Neither calculated nor measured, every value below is a machine-learned model's estimate of what the named method would find. Some random noise has been added.

Evaluating the association energy (energy released on pairing, with all species neutral) for one Ni atom in an interstitial position and Be occupying one Si site in adjacent positions in the Si (Fd-3m) lattice with ML-estimated HSE06 gives 2.03 eV.
Turning to the Br-on-O substitution paired with an interstitial Zn atom at nearest-neighbour distance in quartz-type GeO2, the ML-estimated HSE06 neutral complex binding energy amounts to -0.1 eV.
We report the ML-estimated r2SCAN impurity-modified work of separation for the Pd(001)/ZrO2(110) (polar orthorhombic hafnia structure) stack with a sheet density of 9.0e14 O atoms per cm² between the layers (remark: not checked against measurements) as 1.0 J/m².
The ML-estimated r2SCAN result for the dopant segregation energy (positive if the dopant prefers the semiconductor interior to every interface site) of an interstitial Zn atom at the interface that Si(110) forms with CoSi (remark: an idealized interface) is -2.28 eV.
At the ML-estimated r2SCAN level, the relaxed separation work for the interface between Nb(110) and rock salt-type TiN(110) containing 2.3 atoms of Al per square nanometre (remark: not checked against measurements) is 3.6 J/m².
Method: ML-estimated HSE06; property: pairing energy (isolated neutral defects minus neutral pair, positive if bound); structure: W at an interstitial site as a nearest neighbour of the vanadium interstitial in Si (Fd-3m); value: 1.1 eV.
Our ML-estimated HSE06 estimate of the total binding energy (fully separated minus clustered, neutral charge states throughout) for a vacancy whose nearest neighbours include two Te and one Al in Ge (Fd-3m) is 5.13 eV.
Q: What is the ML-estimated HSE06 interstitial-to-cluster binding energy for a vacancy whose nearest neighbours include two Zn in Ge (Fd-3m) with a single Ag interstitial attached (remark: all defects neutral)? A: 3.1 eV.
The ML-estimated HSE06 pair binding strength (energy by which the neutral pair lies below its separate neutral constituents) for the nearest-neighbour configuration of the Sc_Si substitutional defect and Cd on the Si sublattice in Si is 1.5 eV.
ML-estimated r2SCAN segregation energy (dopant energy at the best interface site minus that inside the semiconductor) for one S atom in an interstitial position in the interfacial region of NbCo2Ga/Si(001) (remark: an idealized interface): about -1.92 eV.
Result for Rh(111) bonded to Si-ended La2SiO5(010) (X1 oxyorthosilicate structure) with 1.3e15 atoms/cm² of C in between (remark: not checked against measurements), ML-estimated r2SCAN level, impurity-modified work of separation: 0.4 J/m2.
ML-estimated HSE06 predicts the binding energy for the Cl interstitial and the Na_i defect in adjacent positions in the bulk hexagonal BN lattice (remark: all defects neutral) to be 4.4 eV.
As for one Pd atom in an interstitial position at the junction of amorphous Ta0.8B0.2O2.3 and Si3Ge(001) (remark: an idealized interface; a learned potential made the glass), the solute segregation energy (energy with the dopant at its preferred interface site less that with it in the semiconductor) with ML-estimated r2SCAN comes out at -0.6 eV.
The ML-estimated r2SCAN prediction for the bulk-to-interface segregation energy of a substitutional Zn atom sitting between the Re film and the Ge(110) surface (remark: an idealized interface) is -0.96 eV.
For the defect-defect binding energy of O occupying one Si site immediately neighbouring an interstitial Cu atom in SiGe, ordered as zinc blende (the real alloy is random) (remark: all defects neutral), ML-estimated HSE06 yields about 1.9 eV.
We consider a single Fe interstitial at the interface that Si(001) forms with amorphous Ga2O3 (remark: an idealized interface; a learned potential made the glass), for which the ML-estimated r2SCAN minimum segregation energy (interface minus semiconductor interior, at the most favourable site) is about 0.1 eV.
With exchange and correlation described by ML-estimated r2SCAN, the segregation energy (final minus initial energy as the dopant leaves the semiconductor interior for the best interface site) for substitutional N on the Si site at the interface between Hf5Si3 (Mn5Si3 type) and Si(111) (remark: an idealized interface) is -3.49 eV.
Based on ML-estimated HSE06, the binding energy (drop in energy from two distant neutral defects to one neutral pair) for substitutional Ru on the Ge site and a single Cr atom replacing Si side by side in SiGe, ordered as zinc blende (the real alloy is random) is estimated at about 1.22 eV.
